Estimates, from a fitted model

Columns: ML-estimated highest Raman-active frequency [wavenumbers]; ML-estimated volume per atom [Å³/atom]; ML-estimated bulk modulus K [GPa]
Ga3SbN2 = 606, 16.04, 120
PdCrN2 = 741, 10.28, 210
Cs2RuI6 = 196, 41.2, 12
Ag2MnGeS4 = 395, 22.0, 59
NiGa2Se4 (P-3m1, no. 164) = 320, 22.3, 39
EuFe0.12Ga2.88Pb2O8 = 799, 15.45, 79
Sr1.98Ca0.02CN2Cl2 = 1706, 21.0, 45
RbCoSb = 271, 31.7, 21
Y(BrO3)3 = 884, 15.07, 37
La2Y3GaBr2O8 = 659, 16.64, 90
I3As0.9Sb0.1 = 215, 40.6, 9
Sm0.25Eu1.75Ir2O7 (Fd-3m, no. 227) = 684, 12.32, 200
Er2Pb2O7 = 679, 13.42, 170
RbHgBrI2 = 187, 40.5, 14
Ag2Te0.2S0.8 = 285, 19.77, 62
Cs2SnP2Cl12 = 498, 30.3, 11
V4Se5 = 283, 18.09, 80
K0.3Cs0.7Br = 103, 39.7, 15
CaCo3Se6 = 290, 19.40, 60
CsBaFeF6 = 563, 17.91, 30
Zn3O2 = 549, 12.64, 110
Fe6WO12 = 796, 10.66, 200
Dy0.41Ca0.59MnO3 (Pnma, no. 62) = 704, 10.70, 180
NdFe3(BiO3)4 (R32, no. 155) = 658, 13.45, 100
Co3Ru2O7 = 683, 10.28, 200
NiB2S4 = 843, 14.83, 61
Eu2Pb2O5 = 566, 16.83, 78
Zn0.9722Co0.0098Cr2.006Ga0.004O4 = 684, 10.33, 210
C3PO6 = 2071, 14.78, 10
La3Te(ClO2)3 = 708, 17.40, 90
Cs2PdGa2 = 247, 33.9, 19
GaBiSCl4 = 420, 28.0, 18